SrZn2Sc6O12 (P-3) | ML-r2SCAN | r2SCAN high-frequency relative permittivity 4.45
monoclinic MgMoO<sub>4</sub> (#12) | ML-HSE06 | high-frequency dielectric constant 3.04
orthorhombic BaO<sub>5</sub>Tb<sub>2</sub>Zn (#62) | ML-r²SCANh | high-frequency dielectric constant 4.04
orthorhombic BLaO<sub>7</sub>PbZr (#74) | ML-r2SCAN | high-frequency dielectric constant 4.76